La2Ni3Au (R-3m, No. 166); ML-r²SCAN; shear modulus 26.0 GPa
Na2SbAsCl12 (Pm, No. 6); ML-r²SCAN; hole mass 5.8 m_e
MnTiV4O14 (P-1, No. 2); ML-r2SCAN+U; hole mass 8.7 m_e
Nb3Mo2O12 (P2/m); ML-r²SCAN; shear modulus 69 GPa
a-SiO2-TiO2-Al2O3 (molar ratio 57:31.3:11.7); ML-r²SCAN (remark: a learned potential made the glass); formation energy -2.99 eV/atom
LaAl3Sb4 (P-43m), Al and La on each other's sites, charge: 0; ML-r2SCAN+rVV10; energy to exchange two nearby atoms 1.73 eV
CdK2F6 (C2/m, No. 12); ML-r²SCAN; electronic permittivity 2.65
cadmium selenide (110) [F-43m]/barium telluride (100) [Fm-3m] junction; ML-r2SCAN+rVV10 with HSE06 band edges; valence offset (film less substrate) -0.34 eV